Task: estimate the ML-r2SCAN meta-GGA result for HfAu4Al3 (R-3m).
Answer: enthalpy of formation -0.4 eV atom⁻¹

Task: estimate the ML-r2SCAN+U result for NaPuAlF6 (P-31c).
Answer: enthalpy of formation -3.7 eV atom⁻¹